Estimates from a network trained on simulations for possibly hypothetical materials:

Q: What does ML-r2SCAN+U give for FeIr2O4 (I41/amd, no. 141) (evaluated at temperature T = 300 K)?
A: The median lifetime (heat carriers) is 31 ps.

Q: What does ML-r2SCAN give for Ba2CsF3GeSe3 (P-1, no. 2) (evaluated at temperature T = 300 K)?
A: The median lifetime (heat carriers) is 9 ps.

Q: What does ML-r2SCAN+U give for Cs8Ce3Fe2Br3O10 (P21) (at 300 K)?
A: The median lifetime (heat carriers) is 5 ps.

Q: What does ML-r2SCAN give for LiNbO3 (P4mm) (at 300 K)?
A: The median lifetime (heat carriers) is 3.7 ps.

Task: estimate the ML-r2SCAN result for CeMo6S12V3 (R-3, no. 148) (evaluated at temperature T = 300 K).
Answer: median lifetime (heat carriers) 11 ps

Q: What does ML-r2SCAN give for CsKSc2S4O16 (I41/amd) (at 300 K)?
A: The median lifetime (heat carriers) is 2.5 ps.

Task: estimate the ML-r2SCAN+rVV10 result for HISTh (R3m, no. 160) (evaluated at temperature T = 300 K).
Answer: median lifetime (heat carriers) 27 ps

Q: What does ML-r2SCAN give for O9Ra3Sb2Zn (P-3m1, no. 164) (evaluated at temperature T = 300 K)?
A: The median lifetime (heat carriers) is 10 ps.